* (100)-oriented Cs₃AlO₃ surface (P2₁/c, #14): ML-r2SCAN ionization potential 2.3 eV